Formula & Method & Remark & Schottky barrier height for electrons [eV] \\
\hline
Fm-3m Al(100) on I4/mmm Ca4Sb2O(001) & ML-r²SCAN+rVV10 with HSE06 band edges & this method failed a lab check & 0.6 \\